These calculated values have been blurred a little, so none is exact.

Q: What is the approximate HSE06 + spin-orbit coupling barrier height for electrons going from InP to In0.375Al0.625As0.6875P0.3125 for the InP/In0.375Al0.625As0.6875P0.3125 heterojunction, pseudomorphic on InP(001)? A: 0.31 eV.
For a system consisting of the In0.3125Al0.3125Ga0.375As0.625Sb0.375/In0.75Al0.1875Ga0.0625As0.5Sb0.5 heterojunction, pseudomorphic on GaSb(001), the approximate HSE06 + spin-orbit coupling barrier height for electrons going from In0.3125Al0.3125Ga0.375As0.625Sb0.375 to In0.75Al0.1875Ga0.0625As0.5Sb0.5 is about -0.2 eV.
Within the approximate HSE06 + spin-orbit coupling approximation, the barrier height for electrons going from In0.6875Al0.3125As0.25P0.75 to In0.5625Al0.4375P0.625Sb0.375 for the In0.6875Al0.3125As0.25P0.75/In0.5625Al0.4375P0.625Sb0.375 heterojunction, pseudomorphic on InP(001) takes the value about 0.3 eV.
Entry for In0.5Ga0.5As0.4375Sb0.5625/GaSb on GaSb(001): approximate HSE06 + spin-orbit coupling barrier height for electrons going from In0.5Ga0.5As0.4375Sb0.5625 to GaSb = about 0.7 eV.
According to approximate HSE06 + spin-orbit coupling, the barrier height for electrons going from In0.5Ga0.5P to Hg0.4375Zn0.5625S0.9375Te0.0625 for the Ga0.5In0.5P/Hg0.4375Zn0.5625S0.9375Te0.0625 heterojunction, pseudomorphic on Ge(110) (remark: this method failed a lab check: barrier for electrons) equals -0.56 eV.
The barrier height for electrons going from β-Al0.25In0.25Ga1.5O3 to β-Ga2O3 obtained with approximate dielectric-dependent hybrid + spin-orbit coupling for β-Al0.25In0.25Ga1.5O3/β-Ga2O3 on β-In0.25Ga1.75O3(010) is -0.1 eV.
The approximate HSE06 + spin-orbit coupling functional places the barrier height for electrons going from AlAs0.5P0.5 to Hg0.1875Mg0.8125S0.75Se0.25 for the AlP0.5As0.5/Hg0.1875Mg0.8125S0.75Se0.25 heterojunction, pseudomorphic on Ge(110) (remark: this method failed a lab check: barrier for electrons) at about -0.4 eV.
When the Al0.0625In0.9375As/Ga0.25In0.75As heterojunction, pseudomorphic on GaSb(001) is treated with approximate HSE06 + spin-orbit coupling, the barrier height for electrons going from In0.9375Al0.0625As to In0.75Ga0.25As is about -0.05 eV.
The barrier height for electrons going from AlN to In0.0625Al0.625Ga0.3125N for AlN/In0.0625Al0.625Ga0.3125N on AlN(0001), according to approximate HSE06 + spin-orbit coupling, is -1.12 eV.
Approximate HSE06 + spin-orbit coupling | the Ga0.1875Al0.8125As/Ga0.875Al0.125As heterojunction, pseudomorphic on GaAs(001) | barrier height for electrons going from Al0.8125Ga0.1875As to Al0.125Ga0.875As | about -0.26 eV
The approximate HSE06 + spin-orbit coupling result for the barrier height for electrons going from CdS0.3125Se0.6875 to Hg0.6875Cd0.3125Se of CdS0.3125Se0.6875/Hg0.6875Cd0.3125Se on CdS0.125Se0.875(001) is -0.88 eV.
The value we adopt for the approximate HSE06 + spin-orbit coupling barrier height for electrons going from InP0.125Sb0.875 to Cd0.875Mg0.125S0.1875Te0.8125 of the InSb0.875P0.125/Cd0.875Mg0.125S0.1875Te0.8125 heterojunction, pseudomorphic on InP0.125Sb0.875(110) (remark: this method failed a lab check: barrier for electrons) is about 0.4 eV.
